Ba2Cu2GaLaO7 in Ima2, orthorhombic | ML-r2SCAN shifted to the HSE06 gap | Abbe coefficient: 7.9
Rb2WO4 in Pnma | ML-r2SCAN | energy separation ΔE to the next valence band: 0.000 eV
H2O4PaRb in Fdd2, orthorhombic | ML-r2SCAN | spacing of the two lowest CBs: 0.04 eV
PdCuFe2 in Fm-3m | ML-r2SCAN | mean atomic volume: 12.7 Å³/atom